Rough figures, taken from calculations and perturbed at random

1. hafnium oxide (Pca2₁, No. 29), Hf vacancy next to Ti incorporated on the Hf sublattice: approximate HSE (remark: Ti_Hf–v_Hf(+2) can rearrange into a lower defect; the host may rearrange around Ti_Hf–v_Hf(+2); the host may rearrange around Ti_Hf–v_Hf(0); Ti_Hf–v_Hf can rearrange into a lower defect) (2+/0) CTL above the VBM 0.42 eV